Estimates for ideal, clean interfaces

{"compound": "I4/mcm Fe2B(101) on C2/c LaNbO4(110)", "method": "ML-predicted r2SCAN+rVV10", "remark": "this method failed a lab check: work of separation", "work of separation [J/m²]": 1.07}
{"compound": "MoO2 (100) [P2_1/c]/K3P (10-10) [P6_3/mmc]", "method": "ML-predicted r2SCAN+rVV10", "remark": "this method failed a lab check: work of separation", "work of separation [J/m²]": 0.76}
{"compound": "Ni (100) [Fm-3m]/TaN (10-10) [P-6m2]", "method": "ML-predicted r2SCAN+rVV10", "work of separation [J/m²]": 3}
{"compound": "Cu3Au (111)/anti-CdI2-type Nb2C (01−12)", "method": "ML-predicted r2SCAN+rVV10", "remark": "this method has passed no lab check, and failed one on pairs that react", "work of separation [J/m²]": 3.14}
{"compound": "Nb(110) on TiSi-ended Ti5Si3(0001) (Mn5Si3 structure)", "method": "ML-predicted r2SCAN+rVV10", "remark": "this method has passed no lab check, and failed one on pairs that react", "work of separation [J/m²]": 3.99}
{"compound": "C2/m CuAl(11-2) on Pm-3m YZn(110)", "method": "ML-predicted r2SCAN+rVV10", "work of separation [J/m²]": 2.79}
{"compound": "I4/mcm Co2B(110) on Fm-3m NdSe(100)", "method": "ML-predicted r2SCAN+rVV10", "work of separation [J/m²]": 2.58}
{"compound": "HfH2 (101) [I4/mmm]/Hf2Te (100) [C2/m]", "method": "ML-predicted r2SCAN+rVV10", "work of separation [J/m²]": 1.67}